# Machine-learning estimates for materials that may not exist (not calculations)

ML-DFT-r2SCAN run on YSc12P4Pt2Se7 (space group P3) finished: avg. Im ε_inter for λ from 800 to 2500 nm = 21
ML-r2SCAN+rVV10 run on La3SnN2 (space group Pmmn) finished: avg. Im ε_inter for λ from 800 to 2500 nm = 7